MgEr on GaAs(110)
functional: ML-r2SCAN
specific interface energy γ_i: -1.9 J/m2

NiAl(110) on MoC(10−11) (tungsten carbide structure)
functional: ML-r²SCAN+rVV10
remark: this method failed a lab check
work of separation: 3.2 J/m2

(001)-oriented Cs3KMg3NpP3O16 surface in #2
functional: ML-r2SCAN
IP: 4.7 eV

(010)-oriented Sc3AgS surface in #12
functional: ML-r2SCAN
WF: 3.4 eV

CuCoS2 in #166
functional: ML-r2SCAN
static k value: 12

amorphous hafnium gallium oxide (Ga/(Hf+Ga) = 0.34)
functional: ML-r2SCAN
remark: a learned potential made the glass
static relative permittivity: 16

(111)-oriented FeCo6Ru surface in #225
functional: ML-r2SCAN
specific surface energy: 2.3 J/m2

(001)-oriented Si3GePd29 surface in #2
functional: ML-RPBE
specific surface energy: 1.1 J/m2

NiHg in #221
functional: ML-r2SCAN
ρ(300 K): 9 μΩ-cm

(010)-oriented Fe13Ge2 surface in #2
functional: ML-r2SCAN
WF: 4.6 eV

(100)-oriented CuNi5Se8 surface in #216
functional: ML-r²SCAN+D4
WF: 5.3 eV

largely disordered ScTc gate on a-ZrO2, interfacial oxygen 2 nm⁻²
functional: ML-r2SCAN
remark: a learned potential made the glass
ideal work of separation with unrelaxed surfaces: 4.9 J/m2